crystal  space group  theory  result
magnesium arsenide MgAs₂  #33  ML-r2SCAN+SOC  E_g (r2SCAN+SOC) 1.34 eV
zircon-type TbAsO₄  -  ML-r2SCAN meta-GGA  hole eff. mass (ab plane) 2.76 m0
Ca2Ir2Ag  P4/mbm  ML-r2SCAN meta-GGA  Young's modulus of elasticity 98 GPa
intermetallic MgNiSn₄  #140  ML-r2SCAN meta-GGA  −Re(ε)/Im(ε) at a wavelength of 633 nm 0.36
HoCo3B2  P6/mmm  ML-r2SCAN meta-GGA  elastic constant C13 141 GPa
monoclinic molybdenum dioxide (100)/zircon-type tantalum borate (100)  -  ML-r2SCAN+rVV10  smallest cross-interface atomic separation 1.97 angstrom
palladium gold selenide Pd₅AuSe₈  #216  ML-r2SCAN meta-GGA  total magnetic moment per atom 0.002 Bohr magnetons per atom
BaSrAg₄Si₂S₈  #16  ML-r2SCAN+rVV10 and r2SCAN  largest longitudinal piezoelectric modulus d 1.8 pC/N